Estimates for ideal, clean interfaces

Compound  Functional  Remark  Work of separation [J/m²]
CuSe2 (001)/CuSbS2 (001) interface  ML-r2SCAN+rVV10  this method failed a lab check: work of separation  0.61
Pm-3n V3Ge(110) on R-3m AgInO2(01-12)  ML-r2SCAN+rVV10  this method failed a lab check: work of separation  3.5
film of Zr (0001) on CaZrO3 (001)  ML-r2SCAN+rVV10  this method failed a lab check: a work of adhesion's change between two substrates  2.19
IrSi (101)/InGaO3 (0001) interface  ML-r2SCAN+rVV10  this method failed a lab check: work of separation  2.02
Pa-3 PdAs2(110) on Pm-3m ZrRh3(100)  ML-r2SCAN+rVV10  -  3.47
TmAu (100)/PtSi (011) interface  ML-r2SCAN+rVV10  -  3.47
film of Rh (111) on TaC (001)  ML-r2SCAN+rVV10  this method has passed no lab check, and failed one on pairs that react  3.9
Dy (10-10)/K2HgO2 (001) interface  ML-r2SCAN+rVV10  this method failed a lab check: work of separation  1.48
InTe (100)/CuPN2 (101) interface  ML-r2SCAN+rVV10  this method failed a lab check: work of separation  1.61
P-3m1 PdTe2(0001) on I4/mcm Hf2Ge(211)  ML-r2SCAN+rVV10  -  1.96
Mn2Au (103)/Fe3Si (110) interface  ML-r2SCAN+rVV10  -  3.25
Ho (10-11)/NiSi (111) interface  ML-r2SCAN+rVV10  -  3.63